{"compound": "ScAl3ZnGa4Ru3", "space_group": "P4/mmm", "method": "ML-r²SCAN", "estimated band gap [eV]": 0.00}
{"compound": "SrRh2Ge2", "space_group": "I4/mmm", "method": "ML-r²SCAN", "plasma frequency [eV]": 3.93}
{"compound": "melt-quenched amorphous P₉₄Sc₆", "method": "ML-r²SCAN", "remark": "a learned potential made the glass", "formation energy [eV/atom]": -0.13}
{"compound": "Zr₄ScGa₂Pd₂Au₆", "space_group": "Pnma, No. 62", "method": "ML-PBEsol", "bulk modulus [GPa]": 152}